Calculated results with some random noise added

monoclinic HfO2 (space group P21/c), Lu substituting for Hf paired with W on the Hf site
functional: approximate HSE06
equilibrium binding energy at the host's own trapped hole's level: 0.01 eV